{"compound": "interface of GaAs with Al0.875Ga0.125As0.5625P0.4375 grown on AlAs0.375Sb0.625(001)", "method": "ML-HSE06 with spin–orbit coupling", "remark": "this method failed a lab check", "conduction band step from the first layer to the second layer [eV]": 0.30}
{"compound": "HgBPS4", "space_group": "Pnma", "system": "at 300 K", "method": "ML-r²SCAN+rVV10", "lattice thermal conductivity κl in the absence of isotopic disorder [W/(m·K)]": 1.13}
{"compound": "Sr2ZrO4", "space_group": "Pbca", "method": "ML-DFT-r2SCAN", "elastic shear modulus [GPa]": 59}
{"compound": "cubic LaMg(100) contact to orthorhombic AgCu2PS4(010)", "method": "ML-r²SCAN+rVV10 with HSE06 band edges", "remark": "this method failed a lab check", "electron Schottky barrier [eV]": 1.52}
{"compound": "NaTl2InTe2Se3", "space_group": "P-1", "system": "interstitial Te (Te(i))", "method": "ML-r²SCAN+rVV10 with HSE06 band edges", "remark": "further charges may be stable", "(0/+) thermodynamic transition level above the valence band edge [eV]": 0.52}
{"compound": "orthorhombic Pb3O4(100)/orthorhombic BiNbO4(010) heterostructure", "method": "ML-r²SCAN+rVV10 with HSE06 band edges", "valence band step from the substrate to the film [eV]": 0.33}
{"compound": "Cu(111) deposited on Si3N4(0001) (β-silicon nitride type)", "method": "ML-r²SCAN+rVV10", "remark": "this method failed a lab check", "interface separation energy [J/m2]": 1.70}
{"compound": "ThGeS(101) surface", "space_group": "I4/mmm", "method": "ML-DFT-r2SCAN", "WF [eV]": 4.32}